Au3Fe2Sn (#65)
functional: ML-DFT (r2SCAN)
abs(P(EF)): 1.1 %

AgAs2H2Mo2O14V (#15)
functional: ML-r2SCAN+U+rVV10
estimated minimum vertical gap between the valence and conduction bands: 1.87 eV

Sr2MnMoO6 (P21/c), at 300 K
functional: ML-r2SCAN+U
phonon frequency below which 90% of the heat is carried: 231 cm^-1

La2CuHf5 (Cmcm)
functional: ML-DFT (r2SCAN)
L* value: 81.8

FLaSe2Sn (#129)
functional: ML-DFT (r2SCAN)
elastic constant C11: 103 GPa

Mg3Cu3Ni (P-1)
functional: ML-DFT (r2SCAN)
largest principal plasma frequency: 5.99 eV

MoPtV (#156)
functional: ML-DFT (r2SCAN)
Poisson's coefficient ν: 0.314

AgMgMoNi2 (#62)
functional: ML-DFT (r2SCAN)
remark: probably metallic, and in good metals electrons carry most of the heat
minimum phonon thermal conductivity: 1.01 W m-1 K-1

Co3Cs3O12Sr3W (#1)
functional: ML-hybrid DFT (HSE06)
estimated E_gap with SO coupling: 2.84 eV

F2H12Sr7 (#174)
functional: ML-r2SCAN shifted to the HSE06 gap
ideal solar conversion efficiency of a 0.5 micron thick PV cell without phonon-assisted absorption: 0.0 %

Sr3SnPt3Se3O19 (P1)
functional: ML-DFT (r2SCAN)
largest longitudinal piezoelectric stress constant: 0.54 C/m²

F6GdIn (#225)
functional: ML-DFT (r2SCAN)
energy separation to the next conduction band: 2.05 eV